Rough figures, taken from calculations and perturbed at random

Within approximate HSE06, one Sc atom in place of a host Hf atom adjacent to one La atom in place of a host Hf atom in ferroelectric orthorhombic HfO2 (remark: the host may rearrange around La_Hf–Sc_Hf(0)) is found to have a position of the 0/-2 level above the VBM of 1.75 eV.